Machine-learning estimates, not calculations

compound  symmetry  case  method  result
rhombohedral LaAlO3  R-3c  complex of the Li_Al substitutional defect and Y occupying one La site at nearest-neighbour separation  ML-HSE06  binding energy with the Fermi level at the conduction band's bottom 0.1 eV
cubic In2O3  -  Cu on In's site next to Si on O's site  estimated HSE06  binding energy (positive if they attract) (Cu_In(-1) + Si_O(+6) → Cu_In–Si_O(+5)) 4.35 eV